These calculated values have been blurred a little, so none is exact.

As for trigonal Ta2C(0001) on cubic MgS(100) (remark: this method failed a lab check: a barrier's change between two metals on one substrate), the Schottky barrier Φp with approximate r2SCAN+rVV10 with HSE06 band edges comes out at 3.55 eV.
With the approximate HSE functional, the E_mig along [0 1 0] for Sn interstitial migration in ordered crystalline ZnGaInO4 (q = +2) (remark: r2SCAN's barrier changed by -0.48 eV from the smaller supercell to the larger, so it may not be converged in the cell's size; In r2SCAN a form with the displaced host atom further from the guest, or the host further rearranged, lies up to 0.3 eV below the lowest compact form) works out to about 1.7 eV.
The Schottky barrier Φp obtained with approximate r2SCAN with HSE06 band edges for a WSi2/Si(110) Schottky contact, with interfacial Ti (remark: this method failed its lab check) is about 0.31 eV.
The entry for S in place of As at the interface of In0.25Ga0.75As on GaAs(001) (0.78×10¹⁴ per cm²) records the approximate r²SCAN E_seg (relative to bulk In0.25Ga0.75As) as 0.00 eV.
The approximate r²SCAN result for the (1+/0) defect level above the top of the valence band of the vacancy–W complex (V_Ga–W_In) in ZnGaInO4 (#10, modeled as an ordered alloy) (remark: W_In–v_Ga(0) can rearrange into a lower defect; W_In–v_Ga can rearrange into a lower defect) is about 0.20 eV.
The migration energy barrier E_mig (for transport at least along [0 1 1]) for V_Ni-mediated Zr_Ni diffusion in fluorite-type NiSi2 (remark: In r2SCAN the search met a form with two or more host atoms on other elements' sites, 2.4 eV under the path's top; The r2SCAN search in 96 sites also met a path whose top is at only about 3.2 eV), according to approximate r²SCAN, is about 2.93 eV.
Approximate r²SCAN | Pb in Ni at 900 K | segregation energy at the most favourable site | -1.27 eV
If you need the highest TS energy among impurity hops for Mg migration by the vacancy mechanism in InP (F-43m, zinc-blende, on In's site, paired with a vacancy of In, charge -4) (remark: The guest and the vacancy have formal charges of one sign, so they may repel, and be kept together only by the definition; In r2SCAN a form with the empty site further from the guest, or the host further rearranged, lies up to 0.2 eV below the lowest compact form), approximate HSE gives about 1.8 eV.
